Surrogate-model predictions

zirconium nitride (100) on an AlGaN2(010) [wurtzite (10-10)] substrate / ML-r²SCAN+rVV10 (remark: this method failed a lab check: work of separation) / interface separation energy: 1.84 J/m2
Pm-3m MgPd(110) on P63/mmc Ru2B3(10-10) / ML-r²SCAN+rVV10 / interface separation energy: 3.19 J/m2
niobium diselenide (0001) on a tungsten disilicide (110) substrate / ML-r²SCAN+rVV10 / interface separation energy: 1.35 J/m2
Ir(001) on GeO2(101) (rutile structure) / ML-r²SCAN+rVV10 (remark: this method failed a lab check: a work of adhesion's change between two substrates) / work of interfacial separation per unit area: 2.07 J/m2
mercury polonide (100) on a manganese(II) oxide (100) substrate / ML-r²SCAN+rVV10 (remark: this method failed a lab check: work of separation) / interface separation energy: 0.88 J/m2
samarium(0001) on a manganese phosphorus trisulfide (001) substrate / ML-r²SCAN+rVV10 (remark: this method failed a lab check: work of separation) / interface separation energy: 2.07 J/m2
Os(0001) on NaF(110) (rock salt structure) / ML-r²SCAN+rVV10 (remark: this method failed a lab check: a work of adhesion's change between two substrates) / work of interfacial separation per unit area: 0.6 J/m2
P63mc CdBr2(0001) [4H polytype] on I4/mmm Ba2ZrO4(001) / ML-r²SCAN+rVV10 / interface separation energy: 0.27 J/m2